* orthorhombic Ga8P8IrRh7 (space group Pnma): ML-r2SCAN average linear thermal expansivity at T = 300 K 9 10⁻⁶/K